Estimated by a model fitted to DFT

With ML-r2SCAN+rVV10, we obtain for P42/mnm RuIn3(001) on Pn-3m Ag2O(100) a work of separation of 2.74 J/m². Calculations on Ti2C(100)/MoB(001) with ML-r2SCAN+rVV10 yield a work of separation of 4.79 J/m². With ML-r2SCAN+rVV10, we obtain for TiW(110) [bcc (110)]/AgGaTe2(110) (remark: this method failed a lab check: work of separation) a work of separation of 2.27 J/m². With ML-r2SCAN+rVV10, we obtain for NdHg(111)/CoAl(100) a work of separation of 3.66 J/m².